{"formula": "CrLi4O6Re", "sg": "C2", "xc": "ML-r²SCAN+U", "bulk modulus [GPa]": 118}
{"formula": "Ca2PdSi3", "sg": "Fmmm", "xc": "ML-DFT (r2SCAN)", "formation energy [eV/atom]": -0.72}
{"formula": "amorphous SiO2/HfO2 interface modified by an oxide layer of 75 at.% P and 25 at.% Po on a cation basis", "xc": "ML-DFT (r2SCAN)", "remark": "a learned potential made the glass; this method failed a lab check; the HfO2 is largely crystalline", "threshold shift [V]": -1.000}
{"formula": "Cu3GaZn2 (130)", "sg": "Cmmm", "xc": "ML-DFT (r2SCAN)", "work function [eV]": 4.55}
{"formula": "Bi14Ga7GdSn8Te43", "sg": "P-3m1", "xc": "ML-r²SCAN+rVV10", "bulk modulus [GPa]": 27.2}
{"formula": "C4CaN4Pt", "sg": "I4/m", "xc": "ML-r²SCAN+rVV10", "mean electron effective mass [m_e]": 1.04}
{"formula": "Nb3Sn gate electrode on SiO2", "xc": "ML-DFT (r2SCAN)", "remark": "a learned potential made the glass; this method failed a lab check", "effective work function [eV]": 4.25}
{"formula": "BaCu2O2(001) (I41/amd)/Ba3MgNb2O9(10-12) (P-3m1)", "xc": "ML-r²SCAN+rVV10 with HSE06 band edges", "valence offset (film less substrate) [eV]": 1.84}